Neural-network predictions (not simulated directly).

With ML-r2SCAN+rVV10, we obtain for ReOF4 in P21/c an electron density of states mass of 16.9 m_e.